Properties predicted by machine learning for known or invented materials (not simulated directly)

ML-HSE06 run on amorphous Si42Al29Sc23Ti6 oxide (remark: a learned potential made the glass) finished: predicted gap with tail states = 4.89 eV
ML-r2SCAN run on Ru₃Sr gate on a-ZrO₂ (remark: a learned potential made the glass; this method failed a lab check) finished: effective work function = 3.56 eV
ML-HSE06+SOC run on AlGaN (43.75% Al)/In₀.₀₆₂₅Al₀.₆₈₇₅Ga₀.₂₅N interface on GaN(0001) (remark: this method failed a lab check) finished: electron barrier from the first layer into the second = 0.10 eV
ML-r2SCAN run on Pd3Ir (space group I4/mmm), Ir and Pd on each other's sites, charge: 0 finished: energy to exchange two nearby atoms = 0.09 eV
ML-r2SCAN run on Nb4Co2N (space group Fd-3m) finished: shear modulus = 108 GPa
ML-r2SCAN+U+rVV10 run on ZnNi₃O₄ (zinc nickel oxide) (space group Pm3̄m) finished: predicted band gap = 2.45 eV
ML-r2SCAN+rVV10 run on Im3̄m Li (110)/P3̄m1 HfS₂ (0001) (remark: this method failed a lab check) finished: work of separation = 1.36 J/m²
ML-r2SCAN+rVV10 run on K₂Cd₂Te₃ (potassium cadmium telluride) (space group P4₁2₁2) finished: mean lattice thermal conductivity with one isotope of each element at 300 K by the Boltzmann equation in r2SCAN = 0.58 W/(m K)
ML-r2SCAN+rVV10 run on melt-quenched amorphous germanium-silicon-selenium (46 at.% Ge, 29 at.% Si and 25 at.% Se) (remark: a learned potential made the glass) finished: density = 4.31 g/cm³
ML-r2SCAN with HSE06 band edges run on Pb3GeO5 (space group P21), V on Ge's site, in the growth that favours it most (remark: further charges may be stable) finished: formation energy with Fermi level in mid gap = -0.37 eV
ML-r2SCAN+rVV10 with HSE06 band edges run on monolayer arsenene contacted by TaN (100) (remark: this method failed a lab check) finished: electron barrier = 0.57 eV
ML-r2SCAN+rVV10 with HSE06 band edges run on monolayer WSe₂ contacted by Rh (111) (remark: this method failed a lab check) finished: electron barrier = 0.98 eV